Estimated by a model fitted to DFT

Formula	Functional	Remark	Interfacial work of separation [J/m2]
monoclinic GaTe (20$\bar{1}$) covered by orthorhombic HfSi$_2$ (010)	ML-r2SCAN+rVV10	this method failed a lab check: work of separation	0.87
fcc Cu (110) covered by orthorhombic TiGe$_2$ (001)	ML-r2SCAN+rVV10	-	2.64